| Formula | Symmetry | Method | Estimated lowest direct bandgap including spin-orbit interaction [eV] |
|---|---|---|---|
| Sr2(CN2)ICl | Cm | ML-r2SCAN | 4.64 |
| RbAs2 | C2/m | ML-HSE06 | 1.40 |
| CaLaCoTeS2 | P-1 | ML-r2SCAN+rVV10 | 0.65 |
| SiSb(AsO4)3 | R3c | ML-r2SCAN | 2.95 |
| Cs3Rb3Na6Zn6Sn2Ge4 | P1 | ML-HSE06 | 0.81 |
| Cs2CaIHCl2 | I4mm | ML-HSE06 | 5.00 |
| Sr2MgSe3 | C2/c | ML-r2SCAN+rVV10 | 2.78 |
| Ac2AsH3 | C2/m | ML-r2SCAN | 1.62 |